Estimates for ideal, clean interfaces

Within ML-predicted r2SCAN+rVV10, a P(010)/Li2Te(110) junction is found to have an ideal work of separation of 0.33 J m-2.